Surrogate-model predictions

[ML-estimated HSE06] ceria (CeO2), complex of interstitial Co and a single Ta atom replacing Ce at nearest-neighbour separation (remark: shallow levels aren't counted): position of the +1/0 level above the VBM = 3.06 eV